Estimates, from a fitted model

# ML-estimated total thermal conductivity [W/(m K)]
K$_{0.9}$Ag$_{0.1}$InSe$_2$, 0.77
Cs$_{4.9}$Nd$_{0.1}$P$_3$O$_{12}$H, 0.9
CsNa$_3$Se$_2$, 1.3
Cd$_{0.99}$Ag$_{0.01}$S, 11
Sc$_{0.93}$Yb$_{1.07}$Si$_2$O$_7$, 4.8
Sr$_{0.7}$Cd$_{0.3}$F$_2$ [Fm$\bar{3}$m], 2.3
Sr2La6Ge4S19, 0.9
Gd$_3$ScRu$_2$O$_{10}$, 2.9